O5PtSm2Sr in P4/mbm, O monovacancy, at the defect's most favorable μ limit; ML-r²SCAN with HSE06 band edges (remark: further charges may be stable); energy of defect formation with the Fermi level at the gap centre 2.42 eV
silicon diphosphide in Pnma, As replacing P, at the defect's most favorable μ limit; ML-r²SCAN with HSE06 band edges (remark: further charges may be stable); energy of defect formation with the Fermi level at the gap centre -0.09 eV
NbV15Si8O56 in R3, interstitial Ni; an ML model of the study of a defect (r²SCAN, against HSE06's band edges, with one trapped carrier's self-interaction removed) (remark: further charges may be stable); defect formation energy at mid-gap under the most favorable growth conditions -0.68 eV
CaO3Sr2 in P-3m1, H at an interstitial site, at the defect's most favorable μ limit; ML-r²SCAN with HSE06 band edges (remark: further charges may be stable); energy of defect formation with the Fermi level at the gap centre 1.05 eV